# Learned estimates of DFT results for possibly hypothetical materials (not simulated directly)

Calculations on melt-quenched amorphous Hf0.4Zr0.32Al0.28Ox with ML-r2SCAN (remark: a learned potential made the glass) yield a zero-frequency dielectric constant of 17.9.
With ML-r2SCAN, we obtain for melt-quenched amorphous Sn–Ge–Si–Se (37 at.% Sn, 11 at.% Ge, 37 at.% Si and 15 at.% Se) (remark: a learned potential made the glass) a zero-frequency dielectric constant of 22.2.
Calculations on amorphous P50W25Ge16Ti9 oxide with ML-r2SCAN (remark: a learned potential made the glass) yield a zero-frequency dielectric constant of 7.7.
Calculations on amorphous Hf50Nb26Ni24 oxide with ML-r2SCAN (remark: a learned potential made the glass) yield a zero-frequency dielectric constant of 19.4.
With ML-r2SCAN, we obtain for melt-quenched amorphous Si0.68B0.16Ti0.16Ox (remark: a learned potential made the glass) a zero-frequency dielectric constant of 4.70.
Calculations on amorphous Si57P43 oxynitride with 49% N with ML-r2SCAN (remark: a learned potential made the glass) yield a zero-frequency dielectric constant of 6.22.
With ML-r2SCAN, we obtain for amorphous La42Ti36Si22 oxide (remark: a learned potential made the glass) a zero-frequency dielectric constant of 19.3.
Calculations on amorphous Ta42Si37Al21 oxide with ML-r2SCAN (remark: a learned potential made the glass) yield a zero-frequency dielectric constant of 8.4.
With ML-r2SCAN, we obtain for melt-quenched amorphous Co–H (58 at.% Co and 42 at.% H, mass density 1.896 g cm⁻³) (remark: a learned potential made the glass) a zero-frequency dielectric constant of 12.5.
With ML-r2SCAN, we obtain for amorphous Al78Si22 oxynitride with 23% N (remark: a learned potential made the glass) a zero-frequency dielectric constant of 8.4.
Calculations on melt-quenched amorphous GaPOx (Ga:P = 76:24) with ML-r2SCAN (remark: a learned potential made the glass) yield a zero-frequency dielectric constant of 8.5.
Calculations on amorphous In67Hf33 oxide with ML-r2SCAN (remark: a learned potential made the glass) yield a zero-frequency dielectric constant of 17.5.
With ML-r2SCAN, we obtain for melt-quenched amorphous HfBZrOx (Hf:B:Zr = 85:9:6) (remark: a learned potential made the glass) a zero-frequency dielectric constant of 18.3.
Calculations on melt-quenched amorphous Ta–Ga–As–Te (11 at.% Ta, 9 at.% Ga, 22 at.% As and 58 at.% Te) with ML-r2SCAN (remark: a learned potential made the glass) yield a zero-frequency dielectric constant of 22.5.
With ML-r2SCAN, we obtain for melt-quenched amorphous SiNbOx (Si:Nb = 82:18) (remark: a learned potential made the glass) a zero-frequency dielectric constant of 5.05.
With ML-r2SCAN, we obtain for melt-quenched amorphous SiYBOx (Si:Y:B = 81:10:9) (remark: a learned potential made the glass) a zero-frequency dielectric constant of 4.75.
Calculations on melt-quenched amorphous Zr0.75Nb0.25Ox with ML-r2SCAN (remark: a learned potential made the glass) yield a zero-frequency dielectric constant of 24.2.
Calculations on melt-quenched amorphous Ge–Te–Se (7 at.% Ge, 47 at.% Te and 46 at.% Se) with ML-r2SCAN (remark: a learned potential made the glass) yield a zero-frequency dielectric constant of 21.8.
Calculations on melt-quenched amorphous Sr0.55Zr0.45Ox with ML-r2SCAN (remark: a learned potential made the glass) yield a zero-frequency dielectric constant of 16.4.
Calculations on melt-quenched amorphous ZnInSiOx (Zn:In:Si = 86:8:6) with ML-r2SCAN (remark: a learned potential made the glass) yield a zero-frequency dielectric constant of 12.0.
Calculations on melt-quenched amorphous Ge–As–Se (26 at.% Ge, 6 at.% As and 68 at.% Se) with ML-r2SCAN (remark: a learned potential made the glass) yield a zero-frequency dielectric constant of 8.1.
Calculations on amorphous Si39Ca28B29Al4 oxide with ML-r2SCAN (remark: a learned potential made the glass) yield a zero-frequency dielectric constant of 6.58.
Calculations on melt-quenched amorphous Ta0.33Nb0.31Hf0.26P0.1Ox with ML-r2SCAN (remark: a learned potential made the glass) yield a zero-frequency dielectric constant of 16.4.
Calculations on melt-quenched amorphous Ga–In–B–Te (35 at.% Ga, 8 at.% In, 17 at.% B and 40 at.% Te) with ML-r2SCAN (remark: a learned potential made the glass) yield a zero-frequency dielectric constant of 17.7.